Rough figures, taken from calculations and perturbed at random

approximate HSE06 run on HfO2 in Pca21, Al on Hf's site next to Si on Hf's site (remark: the host may rearrange around Al_Hf–Si_Hf(+1)) finished: +1/0 level, VBM-referenced = 0.57 eV
approximate HSE06 run on diamond cubic Si, As on Si's site next to P on Si's site finished: binding energy for all-neutral constituents = 0.09 eV
approximate HSE06 run on α-Al2O3 in R-3c, Cu_i interstitial (remark: the host may rearrange around Cu_i(-1)) finished: +1/-1 level, VBM-referenced = 7.56 eV
approximate HSE06 run on monoclinic ZrO2 in P21/c, Ca on the Zr sublattice immediately neighbouring N substituting for O (remark: the host may rearrange around Ca_Zr–N_O(0)) finished: binding energy of the complex formed via Ca_Zr(-2) + N_O(+2) → Ca_Zr–N_O(0) = 0.97 eV
approximate HSE06 run on 4H-silicon carbide, pair made of substitutional S on the C site and substitutional vanadium on the Si site finished: (+2/+1) thermodynamic transition level below the conduction band edge = 1.7 eV